Approximate values: calculated results with some random noise added.

This section concerns the complex formed by a fluorine substitutional on oxygen and a germanium vacancy defect in rutile germania (No. 136) (remark: F_O–v_Ge can rearrange into a lower defect), whose (2−/3−) level relative to the valence band maximum in approximate r²SCAN is about 1.45 eV.
The approximate r²SCAN prediction for the work of adhesion Wad for rigid separation of crystalline IrW in contact with a-HfSiO4 (remark: a learned potential made the glass) is 1.30 J m⁻².
We report the approximate HSE06 (4+/+) level's depth below the conduction band minimum for the complex formed by an aluminum substitutional on titanium and a nitrogen substitutional on oxygen in anatase titanium dioxide (No. 141) as about 1.2 eV.
Evaluating the segregation energy at the most favorable site for the Ir(Au) alloy at 800 K with approximate r²SCAN gives -0.97 eV.
For a system consisting of Se for Si in the film (site 2, with 4 Ti, 2 Ge and 1 Si as neighbours) at a contact of amorphous Ti0.50(Si,Ge)0.50 on Si0.5Ge0.5, sample 21, the approximate r2SCAN (VASP, relaxed) n-SBH change is about 0.01 eV.
The entry for Cd_Ga or Cd_In at the In0.25Ga0.75As/GaAs(001) interface (1.56×10¹⁴/cm²) records the approximate r²SCAN impurity energy difference (In0.25Ga0.75As bulk minus GaAs bulk) as -0.4 eV.
In the approximate r2SCAN+rVV10 with HSE06 band edges description of monolayer HfSe3 stacked on monolayer PbI2 (remark: this method failed a lab check: barrier for holes), the valence band discontinuity ΔEv (positive if higher in the bottom layer) is about -1.10 eV.
In approximate r2SCAN+rVV10, the work of separation (WoS) associated with the Ni3Se2 (10-11) (R32)/Sc2C (0001) (P-3m1) interface is about 2.85 J m⁻².
The approximate HSE06 result for the shift of the VBO and CBO (In0.25Ga0.75N − GaN) of Al_Ga or Al_In at the In0.25Ga0.75N/GaN(0001) interface (2.85×10¹⁴/cm²) is about 0.0 eV.
At the approximate PBE0 level, the (+/−) level relative to the valence band maximum for Zr on Sc's site in cubic Sc2O3 (Ia-3) is about 5.81 eV.
In the case of the complex formed by an indium substitutional on tin and a sodium substitutional on tin in α-tin monoxide (No. 129), the association energy (neutral pair from neutral constituents, energy cost of separating the pair) from approximate HSE06 is 1.01 eV.
[approximate r2SCAN+rVV10] The interfacial cleavage energy for Ba (110) bonded to ScB2 (10−11) (aluminium diboride type) is 1.15 J m⁻².
Evaluating the ΔE for impurity transfer (bulk Si → bulk Si0.75Ge0.25) for substitutional Tl on Ge or Si sites at the Si0.75Ge0.25/Si(001) interface (1.69×10¹⁴/cm²) (remark: the alloy is an ordered stand-in) with approximate HSE06 gives -0.2 eV.
